Estimates for ideal, clean interfaces

## NiMnSb(100) [F4̄3m]/BaAgP(101̄0) [P6₃/mmc] interface
ML-estimated r²SCAN+rVV10 results
remark: this method failed a lab check: work of separation
work of separation: 1.7 J/m²

## V₂GaC(101̄0) [P6₃/mmc]/PbSe(100) [Fm3̄m] interface
ML-estimated r²SCAN+rVV10 results
remark: this method failed a lab check: work of separation
work of separation: 0.8 J/m²